Machine-learning estimates, not calculations

ML-estimated DFT-HSE06 gives Ta on Sn's site next to Ta on Sn's site in alpha-SnO (P4/nmm) a pair binding energy (energy released on pairing) for neutral defects of -0.11 eV. ML-DFT-HSE06 gives As on O's site next to Sr on Hf's site in monoclinic HfO2 (P21/c) a pair binding energy (energy released on pairing) for As_O^{•••} + Sr_Hf′′ → (As_O-Sr_Hf)^{•} of 2.28 eV.